A fitted model's guesses for real and hypothetical materials (not calculations).

crystal	symmetry	functional	longitudinal sound speed [km/s]
trigonal La8ZnBi6C	P-3	ML-r2SCAN	3.3